# Estimates from a network trained on simulations for materials that may not exist (not simulated directly)

ML-r²SCAN gives Ta2Cd12Ni3Ir14Pt9 (space group Pmn21) a states at Fermi level of 0.45 per eV per atom. ML-r²SCAN gives Ba2BeSi2O7 (space group P-42_1m, #113) a mean phonon frequency of 446 cm-1. ML-r²SCAN+U predicts that Ba2MnHfO6 (space group Fm-3m) has a Debye temperature of the mean phonon frequency of 602 K. ML-r²SCAN+rVV10 gives Ca(111) bonded to YOF(0001) (remark: this method failed a lab check) a contact angle of 99 degrees. ML-r²SCAN predicts that Ca6U3SnWO19 (space group P3, #143) has an ionic permittivity of 17. ML-r²SCAN predicts that NaMgTa3O9 (space group P-6c2, #188) has an electron polaron mass of 3.2 m_e. ML-r²SCAN gives CsMg4Sn2C6 (space group P4mm, #99) an elastic constant (C44) of 13 GPa. ML-r²SCAN+rVV10 gives TaTlAgGeI9 (space group P2_1/c, #14) a density of 5.7 g/cm³.